Properties predicted by machine learning for known or invented materials (not simulated directly)

Cs2NiS2 (Ibam) by ML-r2SCAN+rVV10 => d(log moment)/d(log volume) 0.2